Estimated by a model fitted to DFT

ML-estimated r2SCAN+rVV10 gives fcc Pt (111) covered by AlB2-type YbSi2 (10-11) a work of separation of 3.91 J/m^2. ML-estimated r2SCAN+rVV10 predicts that orthorhombic RuSb2 (110) covered by tetragonal HfO2 (100) has a work of separation of 0.84 J/m^2. ML-estimated r2SCAN+rVV10 predicts that hexagonal MnAs (10-10) covered by cubic TiIr3 (100) has a work of separation of 3.37 J/m^2. ML-estimated r2SCAN+rVV10 predicts that cubic AuZn (100) covered by AuCu3-type TmIn3 (110) has a work of separation of 2.3 J/m^2. ML-estimated r2SCAN+rVV10 predicts that hexagonal MoS2 (0001) covered by α-Pt2Si (112) (remark: this method failed a lab check: work of separation) has a work of separation of 0.69 J/m^2. ML-estimated r2SCAN+rVV10 predicts that Fm-3m LaMg3(100) on Fm-3m HoS(100) has a work of separation of 1.38 J/m^2. ML-estimated r2SCAN+rVV10 predicts that hexagonal VP (10-10) covered by orthorhombic BaAg2 (011) has a work of separation of 1.27 J/m^2. ML-estimated r2SCAN+rVV10 gives perovskite CaSnO3 (001) covered by hexagonal Sc5Si3 (10-10) (remark: this method failed a lab check: work of separation) a work of separation of 4.37 J/m^2. ML-estimated r2SCAN+rVV10 gives Fm-3m Rh(110) on Fm-3m ZrN(100) a work of separation of 3.48 J/m^2. ML-estimated r2SCAN+rVV10 predicts that tetragonal PbTiO3 (100) covered by antifluorite Mg2Si (110) has a work of separation of 1.31 J/m^2. ML-estimated r2SCAN+rVV10 predicts that Imma BaAg2(112) on Cmce P(010) (remark: this method failed a lab check: work of separation) has a work of separation of 0.96 J/m^2. ML-estimated r2SCAN+rVV10 predicts that cubic LiCl (100) covered by monoclinic V2Se9 (110) has a work of separation of 0.22 J/m^2.